Machine-learning estimates, not calculations

## Ta(100) deposited on TaN(11-20) (P-62m)
ML-r2SCAN+rVV10 results
work of separation: 4.12 J/m²

## Pt(110) deposited on Ni3S2(01-12)
ML-r2SCAN+rVV10 results
work of separation: 4.12 J/m²

## P-62m SrP(10-10) on P4mm BaTiO3(100)
ML-r2SCAN+rVV10 results
work of separation: 1.61 J/m²

## Pm-3m Ti3AlC(100) on R-3m CaCN2(01-12)
ML-r2SCAN+rVV10 results
remark: this method failed a lab check: work of separation
work of separation: 1.04 J/m²

## KTbS2(10-14) deposited on CaB2O4(001)
ML-r2SCAN+rVV10 results
work of separation: 0.46 J/m²

## TiSi2(001) (Cmcm) deposited on NaH(100)
ML-r2SCAN+rVV10 results
remark: this method failed a lab check: work of separation
work of separation: 0.78 J/m²

## rhombohedral CuAlO2(01-12) deposited on BaSnO3(100)
ML-r2SCAN+rVV10 results
work of separation: 2.01 J/m²

## NbAu2(11-20) deposited on WC(10-10)
ML-r2SCAN+rVV10 results
work of separation: 3.93 J/m²

## CuAu3(111) deposited on HfB2(0001)
ML-r2SCAN+rVV10 results
work of separation: 4.15 J/m²

## TmAu(110) deposited on ZnSe(110)
ML-r2SCAN+rVV10 results
remark: this method failed a lab check: work of separation
work of separation: 1.44 J/m²

## Ga2AsP(001) [zincblende (100)] deposited on PbClF(001)
ML-r2SCAN+rVV10 results
work of separation: 0.55 J/m²

## Bi3Se4(0001) deposited on LiGa(111)
ML-r2SCAN+rVV10 results
work of separation: 1.03 J/m²

## WSi2(001) deposited on KAs(001)
ML-r2SCAN+rVV10 results
remark: this method failed a lab check: work of separation
work of separation: 0.65 J/m²

## Al-terminated AlB2(0001) covered by RuAl(110)
ML-r2SCAN+rVV10 results
remark: this method has passed no lab check, and failed one on pairs that react
work of separation: 4.27 J/m²

## CuGaSe2(110) deposited on VFeSb(110)
ML-r2SCAN+rVV10 results
work of separation: 2.09 J/m²

## TaRu(101) deposited on HfRu(100)
ML-r2SCAN+rVV10 results
work of separation: 5.14 J/m²

## tetragonal MoO2(101) deposited on NbRh3(111)
ML-r2SCAN+rVV10 results
work of separation: 3.31 J/m²

## Rh(001) on Nb2C(01−12) (anti-CdI2 structure)
ML-r2SCAN+rVV10 results
remark: this method has passed no lab check, and failed one on pairs that react
work of separation: 4.66 J/m²

## RuAl(110) deposited on MgB4(100)
ML-r2SCAN+rVV10 results
remark: this method failed a lab check: work of separation
work of separation: 2.76 J/m²

## Pt(111) deposited on ScBO3(10-14)
ML-r2SCAN+rVV10 results
remark: this method failed a lab check: work of separation
work of separation: 0.94 J/m²

## LaGa2(0001) deposited on BaAgP(0001)
ML-r2SCAN+rVV10 results
remark: this method failed a lab check: work of separation
work of separation: 1.09 J/m²

## Fm-3m HfO2(110) on Fm-3m BaSe(100)
ML-r2SCAN+rVV10 results
work of separation: 0.56 J/m²

## CaAgAs(0001) deposited on Ba2PbO4(112)
ML-r2SCAN+rVV10 results
work of separation: 1.58 J/m²

## Sn-terminated SrSnO3(010) covered by Ta(110)
ML-r2SCAN+rVV10 results
remark: this method failed a lab check: a work of adhesion's change between two substrates
work of separation: 3.89 J/m²